# Machine-learning estimates for known or invented materials (not first-principles results)

- orthorhombic Cu3Sn (100)/rhombohedral CrGeTe3 (0001) interface: ML-r²SCAN+rVV10 (remark: this method failed a lab check) work of separation 0.5 J/m²
- hexagonal MoTe2 (0001)/monoclinic InNbO4 (11-1) interface: ML-r²SCAN+rVV10 (remark: this method failed a lab check) work of separation 0.4 J/m²
- tetragonal Tb2O2Te (101)/fcc Cu (110) interface: ML-r²SCAN+rVV10 (remark: this method failed a lab check) work of separation 1.4 J/m²
- Pm-3m LaZn(111) on Pnma YScO3(110): ML-r²SCAN+rVV10 (remark: this method failed a lab check) work of separation 1.8 J/m²
- Fd-3m LuRh2(100) on P4/mmm TaRu(101): ML-r²SCAN+rVV10 (remark: this method failed a lab check) work of separation 4.3 J/m²
- hexagonal C (0001)/rhombohedral LaCuO2 (01-12) interface: ML-r²SCAN+rVV10 (remark: this method failed a lab check) work of separation 0.4 J/m²
- cubic SrS (100)/rhombohedral B6P (10-11) interface: ML-r²SCAN+rVV10 (remark: this method failed a lab check) work of separation 0.9 J/m²
- Pmn21 WTe2(001) on Pnma BaSi2O5(100): ML-r²SCAN+rVV10 (remark: this method failed a lab check) work of separation 0.2 J/m²
- cubic BaNbO3 (100)/BF3 (0001) (R-3c) interface: ML-r²SCAN+rVV10 (remark: this method failed a lab check) work of separation 1.0 J/m²
- tetragonal YSi2 (101)/hexagonal BN (0001) interface: ML-r²SCAN+rVV10 (remark: this method failed a lab check) work of separation 0.3 J/m²
- trigonal Ge2Sb2Te5 (0001)/rhombohedral LiCoO2 (10-14) interface: ML-r²SCAN+rVV10 (remark: this method failed a lab check) work of separation 0.5 J/m²
- cubic Laves phase ZrW2 (100)/tetragonal Sr4As2O (001) interface: ML-r²SCAN+rVV10 (remark: this method failed a lab check) work of separation 1.9 J/m²
- P63/m Ca5P3O12F(10-11) on P63/mmc AgAlO2(10-10): ML-r²SCAN+rVV10 (remark: this method failed a lab check) work of separation 0.8 J/m²
- hexagonal InN (11-20)/orthorhombic LaYO3 (001) interface: ML-r²SCAN+rVV10 (remark: this method failed a lab check) work of separation 1.8 J/m²
- bcc Li (110)/orthorhombic Mo2C (101) interface: ML-r²SCAN+rVV10 (remark: this method failed a lab check) work of separation 2.5 J/m²
- rhombohedral AlF3 (10-11)/cubic HfB12 (111) interface: ML-r²SCAN+rVV10 (remark: this method failed a lab check) work of separation 1.4 J/m²
- fcc Au (111)/cubic BAs (110) interface: ML-r²SCAN+rVV10 (remark: this method failed a lab check) work of separation 1.5 J/m²
- R-3m BaTiF6(11-20) on P6/mmm NbB2(10-11): ML-r²SCAN+rVV10 (remark: this method failed a lab check) work of separation 0.6 J/m²
- β′-NbRu (111)/cubic Cu3TaS4 (110) interface: ML-r²SCAN+rVV10 (remark: this method failed a lab check) work of separation 2.6 J/m²
- cubic GeTe (100)/orthorhombic Ag3Sn (100) interface: ML-r²SCAN+rVV10 (remark: this method failed a lab check) work of separation 0.9 J/m²
- I4/mcm Zr2Si(211) on Fd-3m ZnGa2O4(100): ML-r²SCAN+rVV10 (remark: this method failed a lab check) work of separation 3.4 J/m²
- monoclinic HfTe3 (001)/cubic GaP (110) interface: ML-r²SCAN+rVV10 (remark: this method failed a lab check) work of separation 0.3 J/m²
- tetragonal CaO2 (001)/cubic RbCaF3 (100) interface, lattice match 3: ML-r²SCAN+rVV10 (remark: this method failed a lab check) work of separation 0.5 J/m²
- C2/m As2Te3(100) on P-6c2 BaTiSi3O9(0001): ML-r²SCAN+rVV10 (remark: this method failed a lab check) work of separation 0.4 J/m²
- olivine-type BeAl2O4 (100)/cubic GaAs (100) interface: ML-r²SCAN+rVV10 (remark: this method failed a lab check) work of separation 1.5 J/m²
- fcc Co (110)/cubic LaAlO3 (110) interface: ML-r²SCAN+rVV10 (remark: this method failed a lab check) work of separation 1.8 J/m²
- tetragonal ZnGeP2 (110)/tetragonal MgF2 (101) interface, lattice match 2: ML-r²SCAN+rVV10 (remark: this method failed a lab check) work of separation 0.4 J/m²
- orthorhombic BaPd (010)/hexagonal MgB2 (0001) interface: ML-r²SCAN+rVV10 (remark: this method failed a lab check) work of separation 2.3 J/m²
- monoclinic CoGe (001)/orthorhombic ZrTe5 (010) interface: ML-r²SCAN+rVV10 (remark: this method failed a lab check) work of separation 1.5 J/m²
- Pm-3m NdZn(111) on Fm-3m NdSb(100): ML-r²SCAN+rVV10 (remark: this method failed a lab check) work of separation 1.5 J/m²
- cubic Ca (111)/rhombohedral LiPb (11-20) interface: ML-r²SCAN+rVV10 (remark: this method failed a lab check) work of separation 1.4 J/m²
- cubic MgS (100)/tetragonal BaSrTi2O6 (110) [perovskite (100)] interface: ML-r²SCAN+rVV10 (remark: this method failed a lab check) work of separation 1.3 J/m²